Estimated by a model fitted to DFT

We ran surrogate r2SCAN+rVV10 on Ga(010) on Ni2Si(101) (Co2Si structure) (remark: this method has passed no lab check, and failed one on pairs that react) and found that its interfacial work of separation is 2.66 J/m^2.
We ran surrogate r2SCAN+rVV10 on ZrN(100) [Fm-3m] on top of Nb$_{5}$Se$_{4}$(100) [I4/m] and found that its interfacial work of separation is 0.8 J/m^2.